Task: estimate the ML-r2SCAN result for Ge2Au3Al3 (space group Pmmm).
Answer: unscreened plasma energy (minimum over polarisation directions) 6.34 eV

Q: What does ML-r2SCAN give for NiPt5B (space group P4/mmm)?
A: The unscreened plasma energy (minimum over polarisation directions) is 4.64 eV.

Task: estimate the ML-r2SCAN result for Au5HfAs (space group P4/mmm).
Answer: unscreened plasma energy (minimum over polarisation directions) 4.39 eV

Task: estimate the ML-r2SCAN result for Hf4RhCu (space group P1).
Answer: unscreened plasma energy (minimum over polarisation directions) 2.16 eV

Q: What does ML-r2SCAN give for Sr6In2Ni6As3Au2 (space group Fmm2)?
A: The unscreened plasma energy (minimum over polarisation directions) is 0.98 eV.

Q: What does ML-r2SCAN+rVV10 give for Rb3Ag2Te7 (space group I4/mmm)?
A: The unscreened plasma energy (minimum over polarisation directions) is 0.28 eV.

Task: estimate the ML-r2SCAN result for Hf4SiIn (space group C2/m).
Answer: unscreened plasma energy (minimum over polarisation directions) 2.51 eV

Task: estimate the ML-r2SCAN result for Y2Pd5Bi (space group I4mm).
Answer: unscreened plasma energy (minimum over polarisation directions) 2.78 eV

Q: What does ML-r2SCAN give for Au3Ge2 (space group Pnma)?
A: The unscreened plasma energy (minimum over polarisation directions) is 3.82 eV.

Task: estimate the ML-r2SCAN result for Sn2NbIr9 (space group P4/mmm).
Answer: unscreened plasma energy (minimum over polarisation directions) 3.41 eV

Q: What does ML-r2SCAN give for MgPt3Sn (space group P2)?
A: The unscreened plasma energy (minimum over polarisation directions) is 3.10 eV.

Task: estimate the ML-r2SCAN result for Gd2AuGe2 (space group P4/mbm).
Answer: unscreened plasma energy (minimum over polarisation directions) 2.81 eV

Q: What does ML-r2SCAN give for MnNi3Se2 (space group P4/mmm)?
A: The unscreened plasma energy (minimum over polarisation directions) is 1.63 eV.

Q: What does ML-r2SCAN give for Ba3La2Cu2Ni16P13 (space group Cm)?
A: The unscreened plasma energy (minimum over polarisation directions) is 1.58 eV.

Task: estimate the ML-r2SCAN result for La4NiPt3 (space group P4/mmm).
Answer: unscreened plasma energy (minimum over polarisation directions) 4.70 eV

Q: What does ML-r2SCAN give for Ti3N2 (space group P-3m1)?
A: The unscreened plasma energy (minimum over polarisation directions) is 3.10 eV.